Estimated by a model fitted to DFT

Task: estimate the ML-predicted hybrid DFT (HSE06) result for I on N's site next to Te on N's site in Si2N2O [Cmc21].
Answer: pairing energy for (I_N-Te_N) (q = +1) formed from I_N (q = 0) + Te_N (q = +1) (energy cost of separating the pair) 0.33 eV